Rough figures, taken from calculations and perturbed at random.

Note that the approximate DFT-r2SCAN energy of the highest saddle point for an impurity jump for diffusion of tin-site titanium via tin vacancies in stannic oxide (SnO2) (P4_2/mnm, rutile, q=-4) is about 2.29 eV.
Note that the approximate DFT-r2SCAN energy of the highest saddle point for an impurity jump for diffusion of sulfur-site nitrogen via sulfur vacancies in tungsten disulphide (WS2) (P6_3/mmc, bulk 2H, q=-1) is about 2.8 eV.
When diffusion of platinum-site nickel via platinum vacancies in platinum (Pt) is treated with approximate DFT-r2SCAN, the energy of the highest saddle point for an impurity jump is about 0.7 eV.
Approximate DFT-r2SCAN | diffusion of tungsten-site nickel via tungsten vacancies in wolfram (W) | energy of the highest saddle point for an impurity jump | 1.1 eV
With exchange and correlation described by approximate DFT-HSE06, the energy of the highest saddle point for an impurity jump for Hf migration by the vacancy mechanism in TiO2 (I41/amd, anatase, on Ti's site, paired with a vacancy of Ti, charge -4) (remark: The r2SCAN search in 216 sites also met a path whose top is at only about 2.3 eV) is 2.62 eV.
The value we adopt for the approximate DFT-r2SCAN energy of the highest saddle point for an impurity jump of diffusion of silicon-site aluminum via silicon vacancies in carborundum (SiC) (F-43m, 3C, q=-2, unpaired electrons: 3) (remark: The lowest form has the vacancy as far from the guest as the definition allows, so they may repel, and be kept together only by the definition; If the spin changes on the way, to 1 unpaired electrons, the barrier in r2SCAN could be as low as 3.68 eV; If the spin changes on the way, to 1 unpaired electrons, the barrier in HSE06 could be as low as 3.61 eV) is about 2.8 eV.
With approximate DFT-r2SCAN, the energy of the highest saddle point for an impurity jump for diffusion of copper-site tantalum via copper vacancies in copper (Cu) is about 0.96 eV.
